Estimates for ideal, clean interfaces

crystal & theory & remark & result \\
\hline
LaZn$_5$ (10$\bar{1}$0) [P6/mmm] on SrMoO$_4$ (101) [I4$_1$/a] & estimated r2SCAN+rVV10 & this method failed a lab check: work of separation & separation work 0.92 J/m2 \\
Gd$_3$BiO$_3$ (20$\bar{1}$) [C2/m] on AgBr (100) [Fm$\bar{3}$m] & estimated r2SCAN+rVV10 & - & separation work 1.41 J/m2 \\
TiAl$_3$ (001) [I4/mmm] on GaAs (100) [F$\bar{4}$3m] & estimated r2SCAN+rVV10 & this method failed a lab check: work of separation & separation work 2.58 J/m2 \\
MnIr (110) [P4/mmm] on LiAlSi (100) [F$\bar{4}$3m] & estimated r2SCAN+rVV10 & this method failed a lab check: work of separation & separation work 3.37 J/m2 \\
MgPd (110) [Pm$\bar{3}$m] on Cr$_3$C (010) [Pnma] & estimated r2SCAN+rVV10 & - & separation work 3.6 J/m2 \\
Bi (01$\bar{1}$2) [R$\bar{3}$m] on YMg (111) [Pm$\bar{3}$m] & estimated r2SCAN+rVV10 & - & separation work 2.2 J/m2 \\
In (001) [I4/mmm] on NaBr (110) [Fm$\bar{3}$m] & estimated r2SCAN+rVV10 & this method failed a lab check: work of separation & separation work 0.27 J/m2 \\
IrAs$_3$ (100) [Im$\bar{3}$] on KCl (100) [Fm$\bar{3}$m] & estimated r2SCAN+rVV10 & - & separation work 0.22 J/m2 \\
Au (111)–MoB$_2$ (01$\bar{1}$2) (rhombohedral MoB$_2$ type) interface & estimated r2SCAN+rVV10 & this method has passed no lab check, and failed one on pairs that react & ideal work of separation (W$_{sep}$) 2.83 J/m2 \\
VIr$_3$ (100) [Pm$\bar{3}$m] on Na$_2$S (111) [Fm$\bar{3}$m] & estimated r2SCAN+rVV10 & this method failed a lab check: work of separation & separation work 1.19 J/m2 \\
P4/mmm FeNi(100) on P63mc InN(10-10) & estimated r2SCAN+rVV10 & this method failed a lab check: work of separation & separation work 2.45 J/m2 \\
FePt (001) [P4/mmm] on ThNi$_2$ (10$\bar{1}$0) [P6/mmm] & estimated r2SCAN+rVV10 & - & separation work 4.66 J/m2 \\
Ir (110) [Fm$\bar{3}$m] on ScPd$_3$ (110) [Pm$\bar{3}$m] & estimated r2SCAN+rVV10 & - & separation work 5.39 J/m2 \\
Ba$_2$CaWO$_6$ (101) [I4/m] on MgAl$_2$O$_4$ (111) [Fd$\bar{3}$m] & estimated r2SCAN+rVV10 & - & separation work 3.54 J/m2 \\
P63/mmc PdTe(10-10) on Fm-3m HoTe(100) & estimated r2SCAN+rVV10 & - & separation work 1.13 J/m2 \\
Cu$_{15}$Si$_4$ (100) [I$\bar{4}$3d] on Pt (100) [Fm$\bar{3}$m] & estimated r2SCAN+rVV10 & - & separation work 4.71 J/m2 \\
Co$_2$MnSn (100) [Fm$\bar{3}$m] on LaS (100) [Fm$\bar{3}$m] & estimated r2SCAN+rVV10 & - & separation work 2.5 J/m2 \\
Cs$_2$O (0001) [R$\bar{3}$m] on CaMg$_2$Bi$_2$ (0001) [P$\bar{3}$m1] & estimated r2SCAN+rVV10 & - & separation work 0.24 J/m2 \\
WO$_3$ (001) [P4/nmm] on La$_2$TiO$_5$ (100) [Pnma] & estimated r2SCAN+rVV10 & - & separation work 1.53 J/m2 \\
Ce (111)–Mg-terminated MgB$_2$ (0001) (aluminium diboride type) interface & estimated r2SCAN+rVV10 & this method has passed no lab check, and failed one on pairs that react & ideal work of separation (W$_{sep}$) 2.01 J/m2 \\
Ni$_3$Ge (100) [Pm$\bar{3}$m] on Ru (0001) [P6$_3$/mmc] & estimated r2SCAN+rVV10 & - & separation work 5.05 J/m2 \\
Ni$_3$N (0001) [P6$_3$22] on LuRh$_2$ (111) [Fd$\bar{3}$m] & estimated r2SCAN+rVV10 & - & separation work 4.31 J/m2 \\
P21 HfZrO4(001) [ferroelectric hafnia (100)] on R-3c AlF3(01-12) & estimated r2SCAN+rVV10 & - & separation work 1.75 J/m2 \\
YB$_4$ (100) [P4/mbm] on Sc$_5$Si$_3$ (0001) [P6$_3$/mcm] & estimated r2SCAN+rVV10 & - & separation work 3.44 J/m2 \\